Machine-learning estimates, not calculations

P6$_{3}$/mmc TaS$_{2}$ (0001) with an Im$\bar{3}$m V (111) overlayer was studied in ML-r2SCAN+rVV10, where its interfacial work of separation equals 3.13 J m⁻².
Fm-3m Cs2GeF6(110) on P-4m2 InGaSb2(100) [zincblende (110)] was studied in ML-r2SCAN+rVV10, where its interfacial work of separation equals 0.3 J m⁻².
R$\bar{3}$m Sr$_{2}$NBr (10$\bar{1}$4) with a Fm$\bar{3}$m Cu (111) overlayer was studied in ML-r2SCAN+rVV10 (remark: this method failed a lab check: work of separation), where its interfacial work of separation equals 1.08 J m⁻².
P$\bar{6}$2m Pd$_{2}$Ge (10$\bar{1}$0) with a P4$_{1}$32 Ta$_{3}$Al$_{2}$C (110) overlayer was studied in ML-r2SCAN+rVV10, where its interfacial work of separation equals 4.17 J m⁻².